Compound  Symmetry  Case  Theory  Remark  Result
monoclinic BeCd2Te3  Cc  temperature: 300  ML-r²SCAN+rVV10  -  isotope-pure κph at T = 300 K, averaged over directions (BTE, r2SCAN) 4 W/mK
orthorhombic PuO3  Cmcm  -  ML-GW (G₀W₀@r²SCAN)  -  predicted VBM–CBM gap 1.4 eV
junction between Ga0.8125In0.1875N and In0.125Al0.375Ga0.5N on AlN(0001)  -  -  ML-HSE06+SOC  this method failed a lab check  band offset CBM(In0.125Al0.375Ga0.5N) − CBM(In0.1875Ga0.8125N) 0.6 eV
molybdenum disilicide (001) (I4/mmm)/tetraindium triselenide (010) (Pnnm) interface  -  -  ML-r²SCAN+rVV10  this method failed a lab check  interface separation energy 0.7 J m-2
osmium diboride/zinc selenide (001)  -  -  ML-r2SCAN meta-GGA  -  interfacial energy 2.0 J m-2
zirconium(0001) on top of bixbyite-structured scandium oxide (110)  -  -  ML-r²SCAN+rVV10 with HSE06 band edges  -  electron Schottky barrier 1.2 eV
Pt4Ru  R-3m  (10-10) surface  ML-r2SCAN meta-GGA  -  WF 5.4 eV
tetragonal VMgLaO5  P4/nmm  -  ML-r2SCAN meta-GGA  without LO-TO splitting  highest phonon wavenumber at q = 0 (without LO–TO splitting) 933 cm⁻¹
tetragonal Be2Mg5Sr3O10  P4/mmm  -  ML-r²SCAN+rVV10  without LO-TO splitting  highest phonon wavenumber at q = 0 (without LO–TO splitting) 947 cm⁻¹
monoclinic Ti2In2O7  C2/m  (201) surface, from the bulk band edges  ML-r2SCAN meta-GGA  -  ionization energy 7.8 eV
orthorhombic IrGeTe  Pbca  -  ML-r²SCAN+rVV10  -  shear modulus μ 94 GPa
orthorhombic RuGeO4  Cmmm  at 300 K  ML-r2SCAN meta-GGA  -  isotopically pure κph 49 W/mK
Ta5Ge3(211) (I4/mcm)/platinum(II) sulfide (112) (P42/mmc) interface  -  -  ML-r²SCAN+rVV10  this method failed a lab check  interface separation energy 3.1 J m-2
glassy Si15.3Nb11.1Zr5.4B3.9O43.1N21.2  -  -  ML-r²SCAN+rVV10  a learned potential made the glass  ΔEf -2.3 eV atom⁻¹
ruthenium aluminide (111) (Pm-3m)/silicon(111) (Fd-3m), coincidence cell 2  -  -  ML-r²SCAN+rVV10 with HSE06 band edges  this method failed a lab check  electron Schottky barrier 0.4 eV
glassy SiSbSe (atomic ratio Si:Sb:Se = 5:21:74)  -  -  ML-r²SCAN+rVV10  a learned potential made the glass  ΔEf -0.1 eV atom⁻¹
barium peroxide (001) (I4/mmm) on a zinc sulfide (110) (F-43m) substrate  -  -  ML-r²SCAN+rVV10 with HSE06 band edges  -  band offset VBM(BaO2) − VBM(ZnS) 0.3 eV
niobium(110) on top of X2 oxyorthosilicate-structured yttrium orthosilicate (−111)  -  -  ML-r²SCAN+rVV10 with HSE06 band edges  -  electron Schottky barrier 2.2 eV
cobalt disilicide (111)/1L-BiOI junction  -  -  ML-r²SCAN+rVV10 with HSE06 band edges  this method failed a lab check  electron Schottky barrier 0.1 eV
Sb2Te3  Pnma  carriers: electrons  ML-HSE06 with spin-orbit coupling where it matters, over all directions  -  electron effective mass 0.27 m₀
tetragonal AlNi3Te2  P42/nmc  -  ML-r2SCAN meta-GGA  -  electrical resistivity at 300 K 28 μΩ cm
P-3m1 Ta2C(10-10) on Pnma YAlO3(001)  -  -  ML-r²SCAN+rVV10 with HSE06 band edges  this method failed a lab check  electron Schottky barrier 3.0 eV
monoclinic Nd3Si2O8Br  C2/c  (110) surface, from the bulk band edges  ML-r2SCAN meta-GGA  4f levels left out  ionization energy 7.0 eV
TiNi3/InGaP2(110)  -  -  ML-r2SCAN meta-GGA  -  interfacial energy 0.8 J m-2